Predictions of a model fitted to DFT for real and hypothetical materials

[ML-r²SCAN] BeTl2Se4 (space group Pc, monoclinic) (remark: without LO-TO splitting): maximum zone-center phonon frequency (no LO-TO splitting) = 515 1/cm